Estimates, from a fitted model

# ML-estimated thermal conductivity [W/m·K]; ML-estimated formation enthalpy [eV/atom]; ML-estimated Debye temperature θ_D [K]
Cs5Cr2Cl11 | 0.64 -1.95 150
NbCuP | 8.1 -0.66 390
Cu3NbS3.5Se0.5 | 2.84 -0.70 290
Ca3Al3P5 | 4.07 -1.10 430
Sr4Ca9Ge4N6 | 6.7 -0.85 350
Sr6Lu2W3O18 [R-3m] | 1.86 -3.09 380
S6PdSb2 [C2/m] | 4.48 -0.25 230
TbAgO2 | 5.5 -2.49 270